Estimates for ideal, clean interfaces

rhombohedral KNdTe2(10-11)/tetragonal K2PtCl4(201) stack | ML-estimated r2SCAN+rVV10 | work of separation 0.28 J/m²
P4/mmm TiAlN2(001) [rock salt (100)] on I-42m NiSi3P4(102) | ML-estimated r2SCAN+rVV10 (remark: this method failed a lab check: work of separation) | work of separation 1.94 J/m²
Ba(110) coating on orthorhombic perovskite-type LaInO3(010) | ML-estimated r2SCAN+rVV10 (remark: this method failed a lab check: a work of adhesion's change between two substrates) | work of separation 3.02 J/m²
AlB2-type YSi2(11-20)/rhombohedral Ge4As2Te7(0001) stack | ML-estimated r2SCAN+rVV10 (remark: this method failed a lab check: work of separation) | work of separation 0.6 J/m²
orthorhombic ThS2(001)/trigonal SrMg2As2(0001) stack | ML-estimated r2SCAN+rVV10 | work of separation 1.25 J/m²
hexagonal TiSe(10-10)/cubic HfN(100) stack | ML-estimated r2SCAN+rVV10 | work of separation 1.08 J/m²
tetragonal ZrH2(101)/monoclinic Pd5B2(201) stack | ML-estimated r2SCAN+rVV10 | work of separation 2.71 J/m²
hexagonal WN(0001)/cubic GaSb(111)B stack | ML-estimated r2SCAN+rVV10 (remark: this method failed a lab check: work of separation) | work of separation 3.04 J/m²
hexagonal Mg(10-10)/tetragonal TlInSe2(100) stack | ML-estimated r2SCAN+rVV10 (remark: this method failed a lab check: work of separation) | work of separation 0.74 J/m²
P6/mmm YSi2(11-20) on Fm-3m LiCl(100) | ML-estimated r2SCAN+rVV10 (remark: this method failed a lab check: work of separation) | work of separation 0.39 J/m²
rhombohedral Ni3C(01-12)/fcc Ni(111) stack | ML-estimated r2SCAN+rVV10 | work of separation 3.94 J/m²
hexagonal Mg(10-10)/rhombohedral Al2O3(01-12) stack | ML-estimated r2SCAN+rVV10 (remark: this method failed a lab check: work of separation) | work of separation 0.97 J/m²
fcc Al(100)/zircon-type NbBO4(110) stack | ML-estimated r2SCAN+rVV10 (remark: this method failed a lab check: work of separation) | work of separation 1.69 J/m²
orthorhombic Gd3NbO7(100)/monoclinic HfSe3(001) stack | ML-estimated r2SCAN+rVV10 | work of separation 0.79 J/m²
Fm-3m Al(111) on Pm-3m ZrRh3(111) | ML-estimated r2SCAN+rVV10 | work of separation 4.76 J/m²
monoclinic Ni3Sn4(001)/cubic ZnAl2O4(100) stack | ML-estimated r2SCAN+rVV10 (remark: this method failed a lab check: work of separation) | work of separation 1.5 J/m²
tetragonal TaP(001)/cubic GaN(100) stack | ML-estimated r2SCAN+rVV10 (remark: this method failed a lab check: work of separation) | work of separation 6.18 J/m²
monoclinic NbTe2(20-1)/cubic ZrO2(110) stack | ML-estimated r2SCAN+rVV10 (remark: this method failed a lab check: work of separation) | work of separation 0.45 J/m²
orthorhombic Nb3B4(001)/rock-salt NaH(100) stack | ML-estimated r2SCAN+rVV10 (remark: this method failed a lab check: work of separation) | work of separation 1.02 J/m²
hexagonal Hf(10-11)/tetragonal MoO2(101) stack | ML-estimated r2SCAN+rVV10 | work of separation 4.17 J/m²
hexagonal LaZn5(10-10)/orthorhombic Pd7Se4(110) stack | ML-estimated r2SCAN+rVV10 | work of separation 3.14 J/m²
cubic HfW2(110)/trigonal Ta2C(0001) stack | ML-estimated r2SCAN+rVV10 | work of separation 5.04 J/m²
cubic CoSi(110)/cubic ErSb(100) stack | ML-estimated r2SCAN+rVV10 | work of separation 1.6 J/m²
bcc Mo(110)/tetragonal TlInTe2(110) stack | ML-estimated r2SCAN+rVV10 (remark: this method failed a lab check: work of separation) | work of separation 2.29 J/m²